Estimates for ideal, clean interfaces

Calculations on Fd-3m ScNi2(111) on Pm-3m TiIr3(111) with ML-predicted r2SCAN+rVV10 yield a W_sep of 4.9 J m-2.

Calculations on a CaMg2Bi2(0001) (P-3m1)/calcium chloride (100) (Pnnm) junction with ML-predicted r2SCAN+rVV10 yield a W_sep of 0.4 J m-2.

With ML-predicted r2SCAN+rVV10, we obtain for a magnesium phosphide (110) (Ia-3)/lead sulfide (110) (Fm-3m) junction a W_sep of 1.1 J m-2.

Calculations on an indium monosulfide (100) (Pnnm)/RuAl2(001) (Fddd) junction with ML-predicted r2SCAN+rVV10 yield a W_sep of 1.3 J m-2.

Calculations on a TmAu(100) (Pm-3m)/zinc fluoride (100) (P42/mnm) junction with ML-predicted r2SCAN+rVV10 (remark: this method failed a lab check: work of separation) yield a W_sep of 2.7 J m-2.

With ML-predicted r2SCAN+rVV10, we obtain for a nickel monoboride (111) (Cmcm)/Nb5B6(010) (Cmmm) junction a W_sep of 4.5 J m-2.

Calculations on a barium orthoplumbate (001) (I4/mmm)/barium zinc fluoride (010) (Cmc21) junction with ML-predicted r2SCAN+rVV10 yield a W_sep of 0.8 J m-2.

With ML-predicted r2SCAN+rVV10, we obtain for I4/mmm KAgO(101) on P-3m1 Ba3MgNb2O9(0001) a W_sep of 1 J m-2.

With ML-predicted r2SCAN+rVV10, we obtain for a SrHg(100) (Pm-3m)/thallium chloride (100) (Pm-3m) junction (remark: this method failed a lab check: work of separation) a W_sep of 0.6 J m-2.

Calculations on an indium(110) (I4/mmm)/molybdenum disilicide (110) (I4/mmm) junction with ML-predicted r2SCAN+rVV10 yield a W_sep of 1.6 J m-2.

Calculations on an iridium trifluoride (0001) (R-3c)/molybdenum disulfide (0001) (P63/mmc) junction with ML-predicted r2SCAN+rVV10 yield a W_sep of 0.7 J m-2.

Calculations on a sodium(111) (Im-3m)/dicobalt silicide (001) (Pnma) junction with ML-predicted r2SCAN+rVV10 yield a W_sep of 1.5 J m-2.